Estimated by a model fitted to DFT

compound & functional & remark & work of interfacial separation [J/m^2] \\
\hline
I$\bar{4}$2m Cu$_{2}$CdGeTe$_{4}$(001) on a Fm$\bar{3}$m NaI(100) substrate & ML-predicted r²SCAN+rVV10 & - & 0.31 \\
Fm$\bar{3}$m NiSi$_{2}$(110) on a Fd$\bar{3}$m LaRh$_{2}$(110) substrate & ML-predicted r²SCAN+rVV10 & - & 3.34 \\
I4/mmm Pt$_{2}$Si(100) on a Fm$\bar{3}$m InTe(111) substrate & ML-predicted r²SCAN+rVV10 & - & 2.04 \\
Fm-3m LiH(100) on I41/amd BaCu2O2(001) & ML-predicted r²SCAN+rVV10 & - & 0.91 \\
R$\bar{3}$m Sb(0001) on a P$\bar{6}$2m Pd$_{2}$Si(11$\bar{2}$1) substrate & ML-predicted r²SCAN+rVV10 & - & 1.04 \\
R$\bar{3}$m HgIn(01$\bar{1}$2) on a Fm$\bar{3}$m Ag(110) substrate & ML-predicted r²SCAN+rVV10 & - & 1.67 \\
Pm$\bar{3}$n Nb$_{3}$Au(111) on a Fm$\bar{3}$m Cs$_{2}$TeBr$_{6}$(111) substrate & ML-predicted r²SCAN+rVV10 & this method failed a lab check: work of separation & 1.56 \\
Fm$\bar{3}$m KF(100) on a R$\bar{3}$m CuAlO$_{2}$(01$\bar{1}$2) substrate & ML-predicted r²SCAN+rVV10 & - & 0.61 \\